Values estimated by a neural network for known or invented materials (not calculations).

ML-DFT (r2SCAN) predicts that Pd in Al at 400 K has a GB segregation free energy of -0.40 eV.

ML-r2SCANh predicts that Ag2CdSiSe4 [I-4, no. 82] (remark: without LO-TO splitting) has an ω_max(Γ) of 404 cm-1.

ML-r2SCAN+rVV10 with HSE06 band edges gives tetragonal Zn3P2(001)/cubic Si(100) a valence band offset E_v(film) − E_v(substrate) of 0.12 eV.

ML-DFT (r2SCAN) gives La4Ag3Ni [P4/mmm] a plasma frequency of 4.40 eV.

an ML model of a dielectric-dependent hybrid + spin-orbit coupling predicts that the La0.5Y0.5InO3/Ba0.5Ca0.5HfO3 heterojunction on a (001) Sr0.5Pb0.5SnO3 substrate (remark: this method failed a lab check) has a valence band offset E_v(first layer) − E_v(second layer) of 0.65 eV.

ML-r2SCAN+rVV10 gives Cs2PuBr6 [Fm-3m, no. 225] an effective mass of a hole (m*_h) of 2.73 m0.

ML-HSE06 + spin-orbit coupling gives the InGaAs (In content 50%)/InGaP (In content 50%) heterojunction on a (001) GaAs substrate (remark: this method failed a lab check) a valence band offset E_v(first layer) − E_v(second layer) of 0.65 eV.

ML-r2SCAN+U predicts that SrMg2F6 [P-31m, no. 162] (remark: without LO-TO splitting) has an ω_max(Γ) of 508 cm-1.

ML-r2SCAN+rVV10 gives C11H16Br3N3OV [P21, no. 4] an effective mass of a hole (m*_h) of 23.9 m0.

ML-r2SCAN+rVV10 gives Sr3MgNpPaO9 [P-1, no. 2] a compression modulus of 126 GPa.

ML-DFT (r2SCAN) predicts that K3Ca2RuO6 [C2/m, no. 12] has a static dielectric constant κ of 11.8.

ML-r2SCAN with HSE06 band edges predicts that a Cu interstitial defect (Cu_{i}) in RuP3 [P-1, no. 2] (in the growth regime where the defect forms most readily) (remark: further charges may be stable) has a formation energy with the Fermi level at midgap of 1.93 eV.

ML-r2SCAN+rVV10 with HSE06 band edges gives Cu(111) on SrO(001) (rock salt structure) an n-type Schottky barrier height of 2.49 eV.

ML-DFT (r2SCAN) predicts that Mg14AgSn [P4/mmm] has a compression modulus of 43.1 GPa.

ML-DFT (r2SCAN) gives YbAsO4 [I41/a, no. 88] (temperature: 300 K) an isotopically pure lattice thermal conductivity of 7.2 W m⁻¹ K⁻¹.

ML-DFT (r2SCAN) predicts that a dilute Co impurity in Pd has a ΔH_sol (elemental solute reference) of -0.13 eV.

ML-HSE06 on a learned potential's paths gives O vacancy hopping in ScGaO3 [Pnma, no. 62] (ion charge: -2, path: the easiest) a migration energy of 0.61 eV.

ML-HSE06 + spin-orbit coupling gives In0.9375Ga0.0625As/In0.0625Al0.9375As0.25Sb0.75 on GaSb(001) (remark: this method failed a lab check) a conduction band offset E_c(second layer) − E_c(first layer) of 1.30 eV.

ML-r2SCAN+rVV10 predicts that the (101) surface of RbAg3Te2 [C2/m, no. 12] (from the bulk band edges) has an ionization energy of 4.36 eV.

ML-DFT (r2SCAN) gives LuBO3 [P63/m] (at 300 K) an isotopically pure lattice thermal conductivity of 6.3 W m⁻¹ K⁻¹.

ML-r2SCAN+rVV10 predicts that Fm-3m Na2Te(111) on P42/mnm IrO2(110) (remark: this method failed a lab check) has a W_sep of 1.24 J m-2.

ML-r2SCAN+rVV10 gives the (010) surface of Ba2HgSe2 [Cmcm, no. 63] a γ_surf of 0.42 J m-2.

ML-r2SCAN+rVV10 predicts that amorphous Si44Mg38Al18 oxide (remark: a learned potential made the glass) has a Young's modulus of 99 GPa.

ML-DFT (r2SCAN) gives the (112) surface of ScRu2Si2 [P4/nmm, no. 129] a γ_surf of 1.75 J m-2.